{"compound": "MgTiN", "space_group": "R-3m", "system": "neutral N vacancy, N-rich", "method": "ML-r²SCAN", "defect formation energy [eV]": 4.14}
{"compound": "Sr₇Ni₈O₂₄", "space_group": "P-3m1", "system": "neutral O vacancy defect (Vac(O)), O-rich", "method": "ML-r²SCAN", "defect formation energy [eV]": 0.12}
{"compound": "SrPd₆Sn₃Sb", "space_group": "P-6m2", "system": "neutral Pd vacancy defect (Vac(Pd)), Pd-rich", "method": "ML-r²SCAN", "defect formation energy [eV]": 0.88}
{"compound": "Ba2ScIrO6", "space_group": "C2/m", "system": "neutral Ba vacancy, Ba-rich", "method": "ML-r²SCAN", "defect formation energy [eV]": 6.94}
{"compound": "Ba2PdHfO6", "space_group": "Fm-3m", "system": "neutral O vacancy, O-rich", "method": "ML-r²SCAN+rVV10", "defect formation energy [eV]": 2.91}
{"compound": "Ca9Y3SiTe9As3Se3", "space_group": "P21/c", "system": "neutral Se vacancy, Se-rich", "method": "ML-r²SCAN+rVV10", "defect formation energy [eV]": 5.09}
{"compound": "AgAsSe", "space_group": "Pnma", "system": "neutral Se vacancy defect (Vac(Se)), Se-rich", "method": "ML-r²SCAN", "defect formation energy [eV]": 1.16}
{"compound": "Ba₂Si (dibarium silicide)", "space_group": "Pnma", "system": "neutral Si vacancy defect (Vac(Si)), Si-rich", "method": "ML-r²SCAN", "defect formation energy [eV]": 1.73}
{"compound": "Ir3Zn", "space_group": "Pm-3m", "system": "neutral Ir vacancy, Ir-rich", "method": "ML-r²SCAN", "defect formation energy [eV]": 0.96}
{"compound": "CuHPO₄ (cupric hydrogen phosphate)", "space_group": "R-3", "system": "neutral O vacancy defect (Vac(O)), O-rich", "method": "ML-r²SCAN+U", "defect formation energy [eV]": 3.49}
{"compound": "HfWO4", "space_group": "P21/c", "system": "neutral W vacancy, W-rich", "method": "ML-r²SCAN", "defect formation energy [eV]": 1.95}
{"compound": "KAlTeSe", "space_group": "Fmmm", "system": "neutral K vacancy defect (Vac(K)), K-rich", "method": "ML-r²SCAN", "defect formation energy [eV]": 3.53}